Estimates, from a fitted model

# ML-estimated band gap E_g [electron-volts]; ML-estimated thermal conductivity [W/(cm K)]; ML-estimated highest optical phonon frequency [cm⁻¹]; ML-estimated enthalpy of formation [eV/atom]; ML-estimated atomic volume [Å³ per atom]
La0.98Ti0.02CuSeO: 2.73, 0.0227, 445, -2.21, 18.1
Li2ZnSnO4: 4.00, 0.063, 658, -2.06, 10.9
AlSb(CuTe2)2: 0.94, 0.0196, 300, -0.29, 28
AgTmS2: 2.50, 0.0112, 290, -1.52, 22
SbOs0.97Mg0.03Te: 0.34, 0.054, 273, -0.17, 22
Sm8Sb2S15: 2.07, 0.0081, 336, -1.91, 23
Al3Ag2Te4I27: 1.62, 0.00375, 302, -0.38, 42
Zr0.95La0.05O2: 5.37, 0.0457, 733, -3.81, 11.7
V1.84Cu0.16Pb4Se6O21: 2.93, 0.0104, 929, -1.33, 14.9
RbCl0.06I0.94: 5.90, 0.0163, 89.8, -1.74, 48
K3Tc3I4O4: 1.51, 0.0176, 704, -1.35, 26
LiTi2Fe5O12: 1.90, 0.0457, 761, -2.23, 10.6
Ga0.08Al0.92As: 2.24, 0.247, 384, -0.58, 23
Rb2LiLuCl6: 7.58, 0.0090, 301, -2.44, 27
K4Al3.8Ga0.2Si19: 1.13, 0.105, 496, -0.10, 21
Ir2Se0.06S2.94: 1.18, 0.112, 443, -0.48, 15.9
Sr2ZnTe3: 2.10, 0.0102, 176, -1.43, 33
NbCu3Se0.75S3.25: 2.43, 0.0291, 432, -0.69, 21
CGe: 2.58, 5.4, 772, 0.12, 11.9
Ba4Lu4Ga2Te2O19: 3.99, 0.0146, 756, -2.88, 14.0
Li2O6SiTe: 5.12, 0.0419, 875, -2.19, 10.0
Ru0.06Te0.94O2: 2.32, 0.0213, 799, -1.12, 14.7
KTa2.91Ru0.09Hf2O12: 3.79, 0.0244, 927, -3.23, 13.2
Tl2ZnTe4Sn: 0.68, 0.0051, 194, -0.36, 31